ML-DFT (r2SCAN) predicts that BaPt3SbAl (space group Cmcm) has an absorptive part of the interband relative permittivity at 0.5 eV of 44.
ML-r2SCAN+rVV10 predicts that K<sub>2</sub>LiMnAs<sub>2</sub> (space group Ibam, no. 72) has an absorptive part of the interband relative permittivity at 0.5 eV of 11.
ML-r2SCAN+rVV10 predicts that Ca<sub>2</sub>LaAl (space group Cmcm, no. 63) has an absorptive part of the interband relative permittivity at 0.5 eV of 46.
ML-DFT (r2SCAN) predicts that ZrGaCo4 (space group P4/mmm) has an absorptive part of the interband relative permittivity at 0.5 eV of 53.
ML-DFT (r2SCAN) predicts that CaZnGa<sub>5</sub> (space group P4/mmm, no. 123) has an absorptive part of the interband relative permittivity at 0.5 eV of 99.
ML-DFT (r2SCAN) gives Dy<sub>3</sub>Zn (space group Pm-3n, no. 223) an absorptive part of the interband relative permittivity at 0.5 eV of 60.
ML-DFT (r2SCAN) predicts that La<sub>3</sub>Pt<sub>2</sub>Zn<sub>4</sub> (space group C2/m, no. 12) has an absorptive part of the interband relative permittivity at 0.5 eV of 92.
ML-DFT (r2SCAN) gives Mg<sub>2</sub>ZrCu<sub>9</sub> (space group R-3m, no. 166) an absorptive part of the interband relative permittivity at 0.5 eV of 142.
ML-DFT (r2SCAN) predicts that La<sub>9</sub>Hf<sub>2</sub>Mg<sub>15</sub>AgIr (space group Pmma, no. 51) has an absorptive part of the interband relative permittivity at 0.5 eV of 83.
ML-DFT (r2SCAN) gives WNiRuRh (space group Pmmm, no. 47) an absorptive part of the interband relative permittivity at 0.5 eV of 63.
ML-DFT (r2SCAN) gives CuPd<sub>7</sub>Ga<sub>2</sub> (space group I4/mmm, no. 139) an absorptive part of the interband relative permittivity at 0.5 eV of 63.
ML-DFT (r2SCAN) predicts that PdAuSn2 (space group R-3) has an absorptive part of the interband relative permittivity at 0.5 eV of 81.
ML-DFT (r2SCAN) predicts that La<sub>4</sub>CoIr (space group P4/mmm, no. 123) has an absorptive part of the interband relative permittivity at 0.5 eV of 57.
ML-DFT (r2SCAN) predicts that ZnGa6Al12 (space group R-3) has an absorptive part of the interband relative permittivity at 0.5 eV of 246.
ML-DFT (r2SCAN) gives Zr2Ga3P4 (space group Ibam) an absorptive part of the interband relative permittivity at 0.5 eV of 41.
ML-r2SCAN+rVV10 gives Eu<sub>5</sub>ZrZnBi<sub>5</sub> (space group Cmcm, no. 63) an absorptive part of the interband relative permittivity at 0.5 eV of 20.
ML-DFT (r2SCAN) gives Sr13Ho6Zn3Ir8 (space group R3) an absorptive part of the interband relative permittivity at 0.5 eV of 53.
ML-DFT (r2SCAN) predicts that SrAg2AlSi (space group Imm2) has an absorptive part of the interband relative permittivity at 0.5 eV of 18.
ML-DFT (r2SCAN) predicts that Ta<sub>5</sub>Nb<sub>5</sub>Mo<sub>2</sub> (space group C2/m, no. 12) has an absorptive part of the interband relative permittivity at 0.5 eV of 127.
ML-DFT (r2SCAN) predicts that YRh4Ga3 (space group P4/mmm) has an absorptive part of the interband relative permittivity at 0.5 eV of 28.
ML-DFT (r2SCAN) predicts that Rh<sub>2</sub>CrGa (space group I4/mmm, no. 139) has an absorptive part of the interband relative permittivity at 0.5 eV of 40.
ML-DFT (r2SCAN) predicts that Pt<sub>9</sub>In<sub>2</sub>Rh (space group P4/mmm, no. 123) has an absorptive part of the interband relative permittivity at 0.5 eV of 112.
ML-DFT (r2SCAN) predicts that CaAu<sub>10</sub>In<sub>2</sub> (space group Fmmm, no. 69) has an absorptive part of the interband relative permittivity at 0.5 eV of 104.
ML-DFT (r2SCAN) gives ScMoS4 (space group P6/mmm) an absorptive part of the interband relative permittivity at 0.5 eV of 9.